Estimated by a model fitted to DFT

orthorhombic nickel germanide (001)/titanium dioxide (100) [P4<sub>2</sub>/mnm] stack / ML-r²SCAN+rVV10 (remark: this method failed a lab check: work of separation) / work of separation: 0.8 J/m²
C40 tantalum digermanide (0001)/hcp osmium(0001) stack / ML-r²SCAN+rVV10 / work of separation: 4.4 J/m²
hexagonal molybdenum monocarbide (10-10)/cubic lead selenide (100) stack / ML-r²SCAN+rVV10 (remark: this method failed a lab check: work of separation) / work of separation: 1.1 J/m²
trigonal CaIr<sub>2</sub>P<sub>2</sub>(10-10)/cubic osmium monosilicide (100) stack / ML-r²SCAN+rVV10 / work of separation: 3.5 J/m²
cubic TiIr<sub>3</sub>(100)/tetragonal V<sub>8</sub>N(110) stack / ML-r²SCAN+rVV10 / work of separation: 5.9 J/m²
hexagonal molybdenum monocarbide (10-10)/cubic platinum diphosphide (100) stack / ML-r²SCAN+rVV10 (remark: this method failed a lab check: work of separation) / work of separation: 3.4 J/m²
tetragonal titanium aluminide (101)/cubic ZrRu(100) stack / ML-r²SCAN+rVV10 / work of separation: 4.6 J/m²
I4/mmm Pt2Si(101) on Pnma CaH2(001) / ML-r²SCAN+rVV10 (remark: this method failed a lab check: work of separation) / work of separation: 1.6 J/m²
P4/mmm FeNi(100) on P42/nmc ZrO2(001) / ML-r²SCAN+rVV10 (remark: this method failed a lab check: work of separation) / work of separation: 2.2 J/m²
cubic SiC<sub>2</sub>N<sub>4</sub>(110)/monoclinic lanthanum tantalate (001) stack / ML-r²SCAN+rVV10 / work of separation: 0.8 J/m²
interface between tantalum(110) and platinum silicide (011) (MnP type) / ML-r²SCAN+rVV10 (remark: this method has passed no lab check, and failed one on pairs that react) / work of separation: 3.8 J/m²
P-6m2 WC(10-11) on P63/mmc SrAgP(10-12) / ML-r²SCAN+rVV10 (remark: this method failed a lab check: work of separation) / work of separation: 2.1 J/m²
tetragonal tin(IV) fluoride (001)/tin selenide (010) [Cmcm] stack / ML-r²SCAN+rVV10 / work of separation: 0.3 J/m²
cubic dititanium carbide (100)/cubic indium phosphide (110) stack / ML-r²SCAN+rVV10 (remark: this method failed a lab check: work of separation) / work of separation: 2.3 J/m²
orthorhombic strontium pyroniobate (010)/perovskite calcium stannate (100) stack / ML-r²SCAN+rVV10 / work of separation: 1.2 J/m²
P6/mmm HfB2(0001) on Pn-3m SiC2N4(111) / ML-r²SCAN+rVV10 (remark: this method failed a lab check: work of separation) / work of separation: 2.4 J/m²